Estimated by a model fitted to DFT

1. Pm-3m PaIr3(110) on P21/m TiS3(001): surrogate r²SCAN+rVV10 (remark: this method failed a lab check: work of separation) work of separation 2.3 J/m²
2. scandium diboride (11-20) on TmAu(100): surrogate r²SCAN+rVV10 work of separation 3.1 J/m²
3. lanthanum nitride (100) on samarium oxysulfide (01-11): surrogate r²SCAN+rVV10 work of separation 1 J/m²
4. titanium diantimonide (112) on thulium(0001): surrogate r²SCAN+rVV10 work of separation 2.6 J/m²
5. F-43m AlP(110) on R-3c LaAlO3(11-20): surrogate r²SCAN+rVV10 work of separation 2.3 J/m²
6. disilicon dinitride oxide (100) on lithium cobalt oxide (0001): surrogate r²SCAN+rVV10 work of separation 1.4 J/m²
7. Pnma CoB(110) on I4/mcm Ta2B(001): surrogate r²SCAN+rVV10 work of separation 5.9 J/m²
8. GaO2H(100) on BaMg2P2(0001): surrogate r²SCAN+rVV10 work of separation 0.7 J/m²
9. Pmmn RuB2(110) on Fm-3m VN(100): surrogate r²SCAN+rVV10 work of separation 2 J/m²
10. tantalum carbide (100) on manganese dioxide (100): surrogate r²SCAN+rVV10 (remark: this method failed a lab check: work of separation) work of separation 2.1 J/m²
11. hafnium(10-11) on calcium chromate (110): surrogate r²SCAN+rVV10 (remark: this method failed a lab check: work of separation) work of separation 3.7 J/m²
12. rhodium(III) oxide (100) on copper tantalum sulfide (110): surrogate r²SCAN+rVV10 work of separation 1.1 J/m²
13. RbNdSe2(10-14) on lithium telluride (110): surrogate r²SCAN+rVV10 work of separation 0.5 J/m²
14. silver(100) on cadmium(0001): surrogate r²SCAN+rVV10 work of separation 1.7 J/m²
15. copper diselenide (001) on hafnium(10-10): surrogate r²SCAN+rVV10 work of separation 3.9 J/m²
16. iron(110) on a hafnium germanate (112) (scheelite type) substrate: surrogate r²SCAN+rVV10 (remark: this method failed a lab check: a work of adhesion's change between two substrates) work of separation 2.3 J/m²